- B$_{13}$Fe$_{68}$Si$_{19}$ glass: ML-r2SCAN (remark: a learned potential made the glass) formation energy -0.1 eV/atom
- In$_2$O$_3$-Nb$_2$O$_5$-ZnO-Ga$_2$O$_3$ glass (25.5 mol% Nb$_2$O$_5$, 11.3 mol% ZnO and 6.6 mol% Ga$_2$O$_3$, balance In$_2$O$_3$): ML-r2SCAN+rVV10 (remark: a learned potential made the glass) formation energy -2.2 eV/atom
- amorphous Ni48Fe37W8Zr7: ML-r2SCAN (remark: a learned potential made the glass) formation energy 0.1 eV/atom
- La$_2$O$_3$-HfO$_2$-Al$_2$O$_3$ glass (38.3 mol% La$_2$O$_3$ and 12 mol% Al$_2$O$_3$, balance HfO$_2$): ML-r2SCAN+rVV10 (remark: a learned potential made the glass) formation energy -3.7 eV/atom